Approximate values from a learned model for real and hypothetical materials (not first-principles results)

Q: What does ML-r2SCAN give for Li8Sb2Te [No. 71]?
A: The high-frequency dielectric constant ε∞ (r2SCAN) is 7.05.

Q: What does ML-r2SCAN give for Tl2SrAs2O7 [No. 166]?
A: The optical permittivity ε_opt is 3.50.

Task: estimate the ML-HSE06 result for Sc2InF9 [P-3m1].
Answer: optical permittivity ε_opt 1.98

Task: estimate the ML-r2SCAN result for Rb2Pt3O4 [No. 71].
Answer: high-frequency dielectric constant ε∞ (r2SCAN) 5.94

Q: What does ML-r2SCANh give for CoGaAl2O6 [No. 146]?
A: The optical permittivity ε_opt is 4.16.

Task: estimate the ML-HSE06 result for Mn2FeWO6 [No. 146].
Answer: optical permittivity ε_opt 5.49

Q: What does ML-HSE06 give for Ba2Ti3O8 [No. 164]?
A: The optical permittivity ε_opt is 4.14.

Task: estimate the ML-r2SCAN result for BaSr7Hf3Si4O22 [No. 14].
Answer: high-frequency dielectric constant ε∞ (r2SCAN) 3.45

Q: What does ML-r2SCAN+U and HSE06 give for Sr6Cu3Ni3H6O14F2 [No. 2]?
A: The optical permittivity ε_opt is 3.46.

Q: What does ML-HSE06 give for Ag3Ir(AsO4)2 [No. 12]?
A: The optical permittivity ε_opt is 4.34.

Task: estimate the ML-r2SCAN result for YInB6O12 [No. 31].
Answer: high-frequency dielectric constant ε∞ (r2SCAN) 3.35

Task: estimate the ML-r2SCAN result for strontium titanium trioxide [No. 15].
Answer: high-frequency dielectric constant ε∞ (r2SCAN) 3.45

Q: What does ML-r2SCAN give for Sr2VO4F [C2/c]?
A: The optical permittivity ε_opt is 3.01.

Task: estimate the ML-HSE06 result for GeRuS [No. 31].
Answer: optical permittivity ε_opt 15.6

Task: estimate the ML-HSE06, on the structure from r2SCAN result for AsSiTe3 [R-3].
Answer: high-frequency dielectric constant (HSE06) 15.5

Q: What does ML-HSE06 give for Li14MgF16 [No. 139]?
A: The optical permittivity ε_opt is 1.94.